Q: What does ML-r²SCAN+rVV10 give for monoclinic (NO)(PF<sub>6</sub>) (P2<sub>1</sub>)?
A: The hole mass is 25.7 m_e.

Task: estimate the ML-DFT-HSE06 result for a nitrogen-site vacancy in hexagonal AlN (P6cc) (remark: further charges may be stable).
Answer: transition level above valence band (+1/0) 4.30 eV

Task: estimate the ML-DFT-r2SCAN result for the (111) surface plane of cubic MgHgSi (F-43m).
Answer: surface energy 0.54 J/m²

Task: estimate the ML model of a dielectric-dependent hybrid with spin–orbit coupling result for PbZr0.75Sn0.25O3/KTaO3 on LaInO3(001) (remark: this method failed a lab check).
Answer: electron barrier from the first layer into the second -0.61 eV

Q: What does ML-DFT-r2SCAN give for hexagonal SrPtSb (P6<sub>3</sub>/mmc)?
A: The phonon-limited resistivity at 300 K is 39.0 μΩ cm.

Task: estimate the ML-r²SCAN+rVV10 result for ML SnSe in contact with Ag(100).
Answer: unrelaxed work of separation 0.89 J/m²

Task: estimate the ML-DFT-r2SCAN result for orthorhombic SnSbSe<sub>2</sub>Br (Pnma).
Answer: electronic permittivity by r2SCAN 10.7

Task: estimate the ML-r²SCAN+U result for CsFeSn2O6 (P42/nmc) (at 300 K).
Answer: isotopically pure lattice thermal conductivity 5.9 W/(m K)

Q: What does ML-DFT-r2SCAN give for the Zr<sub>5</sub>Pb<sub>3</sub>/ZnO(10-10) metal-semiconductor junction?
A: The interface energy is -2.43 J/m².

Q: What does ML-r²SCAN+rVV10 with HSE06 band edges give for a tin dopant on a sulfur site in monoclinic Al<sub>4</sub>Ag<sub>4</sub>Bi<sub>4</sub>As<sub>2</sub>Se<sub>5</sub>S<sub>6</sub> (Pc) (at the chemical potential limit most favorable to the defect) (remark: further charges may be stable)?
A: The formation energy with Fermi level in mid gap is 2.16 eV.

Task: estimate the ML-DFT-r2SCAN result for W7PtC8 (P-6m2).
Answer: formation energy -0.10 eV per atom

Task: estimate the ML-r²SCAN+rVV10 result for amorphous Ni84N9Si7 at 3.136 g/cm³ (remark: a learned potential made the glass).
Answer: Young's modulus 263 GPa